Surrogate-model predictions

- Sr2ZnN2 (001) (I4/mmm) on CaF2 (111) (Fm-3m): estimated r²SCAN+rVV10 work of separation per unit area 0.46 J/m^2
- La (001) on tugarinovite-structured MoO2 (100): estimated r²SCAN+rVV10 (remark: this method has passed no lab check, and failed one on pairs that react) interface separation energy 2.86 J/m^2
- Fm-3m Rb2TeCl6(100) on Fm-3m KBr(100): estimated r²SCAN+rVV10 work of separation per unit area 0.18 J/m^2
- Hf3Al3C5 (0001) (P6_3/mmc) on BeS (111)A (F-43m): estimated r²SCAN+rVV10 (remark: this method failed a lab check: work of separation) work of separation per unit area 2.39 J/m^2
- Pm-3m AuZn(110) on I4/mmm Ca4As2O(001): estimated r²SCAN+rVV10 (remark: this method failed a lab check: work of separation) work of separation per unit area 1.25 J/m^2
- Fm-3m TiC(100) on P63/mmc AlTi4N3(0001): estimated r²SCAN+rVV10 work of separation per unit area 4.36 J/m^2
- I4/mmm TiGa3(112) on P4/mmm CoPt(101): estimated r²SCAN+rVV10 work of separation per unit area 3.88 J/m^2
- AgMg (110) on TiSi-terminated Mn5Si3-structured Ti5Si3 (0001): estimated r²SCAN+rVV10 (remark: this method has passed no lab check, and failed one on pairs that react) interface separation energy 2.15 J/m^2
- TiAl3 (001) (I4/mmm) on KH (100) (Fm-3m): estimated r²SCAN+rVV10 (remark: this method failed a lab check: work of separation) work of separation per unit area 0.95 J/m^2
- TaSe3 (001) (P2_1/m) on ScAl3 (110) (Pm-3m): estimated r²SCAN+rVV10 work of separation per unit area 1.53 J/m^2
- Zr (0001) on scheelite-structured SrMoO4 (112): estimated r²SCAN+rVV10 (remark: this method failed a lab check: a work of adhesion's change between two substrates) interface separation energy 2.46 J/m^2
- Ba2Nb5O9 (001) (P4/mmm) on Pt (100) (Fm-3m): estimated r²SCAN+rVV10 work of separation per unit area 2.24 J/m^2